# Predictions of a model fitted to DFT for possibly hypothetical materials (not first-principles results)

Task: estimate the ML-r2SCAN+U result for the (11$\bar{1}$) facet of HfO$_{4}$Tc (P2/c).
Answer: ionization energy 5.85 eV

Q: What does ML-r2SCAN+U give for Ba$_{2}$CoO$_{7}$Si$_{2}$ (P$\bar{4}$2$_{1}$m) (T = 300 K)?
A: The isotopically pure lattice thermal conductivity is 3.01 W/(m K).

Q: What does ML-DFT-r2SCAN give for an amorphous SiO$_{2}$–HfO$_{2}$ dielectric stack incorporating a layer of P–Ti–O with cation fractions of 75% P and 25% Ti (remark: a learned potential made the glass; this method failed a lab check; the HfO2 is largely crystalline)?
A: The threshold shift is -0.424 V.

Q: What does ML-HSE06 with spin-orbit coupling where it matters, averaged at 300 K, over all directions give for As$_{15}$Ga$_{10}$K$_{2}$Sb (R$\bar{3}$)?
A: The mean hole mass in HSE06 is 0.57 mₑ.